formula  space group  case  theory  median mean free path Λ of thermal energy carriers [nm]
LiBiSb4S8  R3m  at T = 300 K  ML-DFT-r2SCAN  20.7